Machine-learning estimates, not calculations

crystal, theory, remark, result
P4/mbm V3B2(100) on Pnma CuSbS2(001), surrogate r2SCAN+rVV10, this method failed a lab check: work of separation, work per unit area to separate the interface into two free surfaces 3.3 J m-2
cubic SrTiO3(100) grown on zinc-blende BeTe(100), surrogate r2SCAN+rVV10, -, work per unit area to separate the interface into two free surfaces 1.85 J m-2
orthorhombic BeSiN2(100) grown on orthorhombic CaCl2(110), surrogate r2SCAN+rVV10, -, work per unit area to separate the interface into two free surfaces 1.17 J m-2
rhombohedral BiFeO3(11-20) grown on tetragonal AlGaAs2(112) [zincblende (110)], surrogate r2SCAN+rVV10, -, work per unit area to separate the interface into two free surfaces 1.74 J m-2
La(111) on a NbSi2(0001) substrate, surrogate r2SCAN+rVV10, "this method has passed no lab check, and failed one on pairs that react", reversible work per unit area to separate the interface into two free surfaces 2.87 J m-2
hexagonal Pd2Ge(11-21) grown on rhombohedral MoS2(0001), surrogate r2SCAN+rVV10, this method failed a lab check: work of separation, work per unit area to separate the interface into two free surfaces 0.64 J m-2
La(001) on a HfSiO4(101) substrate, surrogate r2SCAN+rVV10, this method failed a lab check: a work of adhesion's change between two substrates, reversible work per unit area to separate the interface into two free surfaces 1.83 J m-2
hexagonal Zr(10-10) grown on rhombohedral PrAlO3(01-12), surrogate r2SCAN+rVV10, this method failed a lab check: work of separation, work per unit area to separate the interface into two free surfaces 2.04 J m-2
fcc Au(100) grown on orthorhombic CaNb2O4(100), surrogate r2SCAN+rVV10, this method failed a lab check: work of separation, work per unit area to separate the interface into two free surfaces 1.63 J m-2
cubic LaS(100) grown on α-V3S(110), surrogate r2SCAN+rVV10, -, work per unit area to separate the interface into two free surfaces 1.88 J m-2
P4/nmm SmSF(001) on Fd-3m Ge(110), surrogate r2SCAN+rVV10, -, work per unit area to separate the interface into two free surfaces 0.79 J m-2
tetragonal Hf2Si(211) grown on AlB2-type YSi2(11-20), surrogate r2SCAN+rVV10, -, work per unit area to separate the interface into two free surfaces 2.62 J m-2
trigonal ZrS2(0001) grown on monoclinic Te2O5(10-1), surrogate r2SCAN+rVV10, -, work per unit area to separate the interface into two free surfaces 0.24 J m-2
cubic TiRu(100) grown on L12 Ni3Si(100), surrogate r2SCAN+rVV10, -, work per unit area to separate the interface into two free surfaces 5.04 J m-2
Pnma Ca2GeO4(101) on Fm-3m Li2S(111), surrogate r2SCAN+rVV10, -, work per unit area to separate the interface into two free surfaces 1.28 J m-2
perovskite YCrO3(100) grown on tetragonal BiOF(001), surrogate r2SCAN+rVV10, -, work per unit area to separate the interface into two free surfaces 1.04 J m-2
orthorhombic Ir3Si4(100) grown on tetragonal AlGaAs2(001) [zincblende (100)], surrogate r2SCAN+rVV10, this method failed a lab check: work of separation, work per unit area to separate the interface into two free surfaces 1.86 J m-2
rhombohedral Al2O3(0001) grown on cubic CsPbCl3(100), surrogate r2SCAN+rVV10, -, work per unit area to separate the interface into two free surfaces 1.09 J m-2
Fd-3m ZnAl2O4(110) on I4mm BaSrTi2O6(100) [perovskite (110)], surrogate r2SCAN+rVV10, -, work per unit area to separate the interface into two free surfaces 2.84 J m-2
hexagonal Co(0001) grown on monoclinic Ga4GeO8(20-1), surrogate r2SCAN+rVV10, this method failed a lab check: work of separation, work per unit area to separate the interface into two free surfaces 0.65 J m-2
tetragonal AgLaOS(102) grown on rock-salt MgO(100), surrogate r2SCAN+rVV10, -, work per unit area to separate the interface into two free surfaces 0.83 J m-2
cubic GaP(100) grown on cubic AlAs(110), surrogate r2SCAN+rVV10, -, work per unit area to separate the interface into two free surfaces 1.08 J m-2
Mg(0001) on Nb2C(01−11) (anti-CdI2 structure), surrogate r2SCAN+rVV10, "this method has passed no lab check, and failed one on pairs that react", reversible work per unit area to separate the interface into two free surfaces 2.51 J m-2
body-centered tetragonal In(110) grown on orthorhombic ZrTe5(010), surrogate r2SCAN+rVV10, -, work per unit area to separate the interface into two free surfaces 0.45 J m-2
bcc Mo(111) grown on δ-Ni2Si(101), surrogate r2SCAN+rVV10, -, work per unit area to separate the interface into two free surfaces 4.14 J m-2
Heusler Co2MnSn(100) grown on hexagonal Cr2AlC(10-10), surrogate r2SCAN+rVV10, -, work per unit area to separate the interface into two free surfaces 3.36 J m-2
fcc Pd(110) grown on cubic TiRu(110), surrogate r2SCAN+rVV10, -, work per unit area to separate the interface into two free surfaces 4.77 J m-2
P63/mmc NbSe2(0001) on P63/mmc Hf(10-10), surrogate r2SCAN+rVV10, -, work per unit area to separate the interface into two free surfaces 2.51 J m-2
AlB2-type YSi2(10-10) grown on trigonal ZrTe2(0001), surrogate r2SCAN+rVV10, -, work per unit area to separate the interface into two free surfaces 0.37 J m-2
antifluorite Li2O(111) grown on zircon-type NbBO4(100), surrogate r2SCAN+rVV10, -, work per unit area to separate the interface into two free surfaces 1.35 J m-2
bcc W(110) grown on rhombohedral Bi(01-15), surrogate r2SCAN+rVV10, -, work per unit area to separate the interface into two free surfaces 2.35 J m-2
hexagonal Zr5Al3C(0001) grown on orthorhombic Sr2PdO3(001), surrogate r2SCAN+rVV10, this method failed a lab check: work of separation, work per unit area to separate the interface into two free surfaces 1.84 J m-2